A fitted model's guesses for materials that may not exist (not simulated directly).

Calculations on TiCrNb6 (Amm2) with ML-r²SCAN yield an ω_p of 4.92 eV.
With ML-r²SCAN, we obtain for BaAu2As2 (C2/m) an ω_p of 3.13 eV.